Task: estimate the ML-r2SCAN+rVV10 with HSE06 band edges result for a Pb(110) [Fm-3m]/Mg3Sb2(10-11) [P-3m1] stack (remark: this method failed a lab check).
Answer: Schottky barrier height for electrons 0.32 eV

Q: What does ML-r2SCAN+rVV10 with HSE06 band edges give for a Pt(110) [Fm-3m]/Te2O5(001) [P2_1] stack (remark: this method failed a lab check)?
A: The Schottky barrier height for electrons is 0.75 eV.

Q: What does ML-r2SCAN+rVV10 with HSE06 band edges give for an Al(111) [Fm-3m]/Nd2O2S(0001) [P-3m1] stack (remark: this method failed a lab check; 4f levels left out)?
A: The Schottky barrier height for electrons is 0.80 eV.

Q: What does ML-r2SCAN+rVV10 with HSE06 band edges give for a Re(10-11) [P6_3/mmc]/GeTe(111) [Fm-3m] stack (remark: this method failed a lab check)?
A: The Schottky barrier height for electrons is 0.15 eV.

Task: estimate the ML-r2SCAN+rVV10 with HSE06 band edges result for an ErMg(110) [Pm-3m]/BaMg2P2(10-11) [P-3m1] stack (remark: this method failed a lab check; 4f levels left out).
Answer: Schottky barrier height for electrons 0.07 eV

Q: What does ML-r2SCAN+rVV10 with HSE06 band edges give for a Ti(10-10) [P6_3/mmc]/BeSiN2(010) [Pna2_1] stack (remark: this method failed a lab check)?
A: The Schottky barrier height for electrons is 3.01 eV.

Q: What does ML-r2SCAN+rVV10 with HSE06 band edges give for a Mo(110) [Im-3m]/NaI(110) [Fm-3m] stack, coincidence cell 3 (remark: this method failed a lab check)?
A: The Schottky barrier height for electrons is 1.04 eV.

Q: What does ML-r2SCAN+rVV10 with HSE06 band edges give for a RuAl(100) [Pm-3m]/GeO2(100) [P4_2/mnm] stack (remark: this method failed a lab check)?
A: The Schottky barrier height for electrons is 0.27 eV.